Machine-learning estimates, not calculations

{"formula": "monoclinic HfO2", "case": "1NN complex of a single Be atom replacing Hf with Be at a site normally held by Hf", "xc": "surrogate HSE06", "remark": "shallow levels aren't counted", "position of the -2/-4 level above the VBM [eV]": 2.27}
{"formula": "germanium", "case": "nearest-neighbor pair of Ta on the Ge site and N replacing a Ge atom", "xc": "ML-estimated HSE06", "Fermi-level-dependent binding energy at the conduction band's bottom [eV]": 1.38}
{"formula": "Cu2O", "case": "interstitial Zr atoms with charge +4, cuprite", "xc": "surrogate r2SCAN", "rate-limiting migration barrier [eV]": 1}
{"formula": "4H-SiC", "case": "W_Si-V_Si pair [+2]", "xc": "ML-predicted HSE06", "long-range migration barrier [eV]": 5.62}
{"formula": "cubic Y2O3", "sg": "Ia-3", "case": "Ca_Y-Ni_Y complex", "xc": "estimated HSE06", "charge-conserving binding energy for Ca_Y(-1) + Ni_Y(-3) → Ca_Y–Ni_Y(-4) [eV]": -0.59}
{"formula": "bulk hexagonal BN", "case": "Ba occupying one B site paired with Ta substituting for B at nearest-neighbour distance", "xc": "surrogate HSE06", "remark": "shallow levels aren't counted", "E(+2/+1) − E_VBM [eV]": 0.99}
{"formula": "rhombohedral YOF", "case": "W_i in charge state +2", "xc": "ML-r2SCAN", "migration enthalpy [eV]": 2.04}
{"formula": "argutite (GeO2)", "case": "nearest-neighbour pair of one Hf atom in place of a host Ge atom and substitutional Ti on the Ge site", "xc": "ML-estimated HSE06", "pair binding energy for a Fermi level at the valence band's top [eV]": 0.1}
{"formula": "α-Al2O3", "case": "Mn interstitial paired with an O_i interstitial", "xc": "estimated HSE06", "remark": "shallow levels aren't counted", "+3/+2 thermodynamic level (from VBM) [eV]": 1.63}
{"formula": "cubic diamond (C)", "case": "nearest-neighbour pair of Be substituting for C and the Ni-on-C substitution", "xc": "estimated HSE06", "binding energy of the neutral pair [eV]": 5.64}
{"formula": "wurtzite GaN", "case": "complex of C substituting for Ga and Mo on the Ga site", "xc": "ML-predicted HSE06", "remark": "shallow levels aren't counted", "transition level above valence band (+4/+3) [eV]": 0.5}
{"formula": "α-quartz SiO2", "case": "N-on-O substitution and the Y_Si substitutional defect on neighbouring sites", "xc": "ML-estimated HSE06", "remark": "shallow levels aren't counted", "E(-1/-2) − E_VBM [eV]": 5.33}
{"formula": "zinc-blende CdTe", "case": "Br on Te's site next to C on Te's site", "xc": "estimated HSE06", "stabilization energy of the pair in Br_Te(+1) + C_Te(0) → Br_Te–C_Te(+1) [eV]": 0.27}
{"formula": "bixbyite In2O3", "sg": "Ia-3", "case": "Cl occupying one O site in the first coordination shell of Sn at a site normally held by In", "xc": "ML-estimated HSE06", "binding energy (positive if they attract) (between neutral defects) [eV]": -0.67}
{"formula": "monoclinic ZrO2", "case": "Fe interstitial beside Be in place of one Zr atom", "xc": "ML-estimated HSE06", "stabilization energy of the pair in Be_Zr(-2) + Fe_i(0) → Be_Zr–Fe_i(-2) [eV]": 0.96}
{"formula": "LiTaO3", "sg": "R3c", "case": "interstitial Au diffusion, rhombohedral, charge -1", "xc": "surrogate HSE06", "energy barrier for diffusion (excluding formation) [eV]": 1.07}
{"formula": "silicon", "case": "nearest-neighbor pair of interstitial Ni and a missing Si atom", "xc": "ML-HSE06", "remark": "shallow levels aren't counted", "E_C − ε(-1/-2) [eV]": 0.17}
{"formula": "CuAu-I ordered InGaAs2", "sg": "P-4m2", "case": "Hf occupying one Ga site and one W atom in place of a host In atom on neighbouring sites, an ordered alloy", "xc": "ML-predicted HSE06", "binding energy of the neutral pair [eV]": -0.08}
{"formula": "La2O3", "sg": "P-3m1", "case": "Se on interstitial sites [0], hexagonal", "xc": "ML-estimated r2SCAN", "migration energy [eV]": 0.82}
{"formula": "wurtzite AlN", "sg": "P63mc", "case": "first-neighbour pair formed by C on the N sublattice and Sn at a site normally held by Al", "xc": "ML-predicted HSE06", "remark": "shallow levels aren't counted", "0/-2 thermodynamic level (from VBM) [eV]": 5.26}
{"formula": "zinc-blende GaAs", "case": "extra Cl atom between lattice sites with the Si_As substitutional defect as its nearest neighbour", "xc": "ML-predicted HSE06", "remark": "shallow levels aren't counted", "ε(0/-2) referenced to the valence band edge [eV]": 1.17}
{"formula": "wurtzite ZnO", "case": "Cu on Zn's site next to Cu on Zn's site", "xc": "surrogate HSE06", "binding energy with pair and constituents neutral [eV]": 0.19}
{"formula": "rhombohedral LaAlO3", "case": "As_O-V_La complex", "xc": "surrogate HSE06", "complex binding energy, As_O(+1) + v_La(-3) → As_O–v_La(-2) [eV]": 1.66}
{"formula": "zinc-blende InP", "case": "Si-on-P substitution directly beside the Al_In substitutional defect", "xc": "ML-estimated HSE06", "binding energy for all-neutral constituents [eV]": 0.06}